{"compound": "BaZr2Bi4O11", "space_group": "I4cm", "method": "ML-r²SCAN+U", "average linear thermal expansion coefficient at room temperature [×10⁻⁶ K⁻¹]": 8.3}
{"compound": "monoclinic Y3InN4", "space_group": "P2/c, no. 13", "method": "ML-r²SCAN, quasi-harmonic to first order", "average linear CTE at room temperature (r2SCAN) [×10⁻⁶ K⁻¹]": 9.4}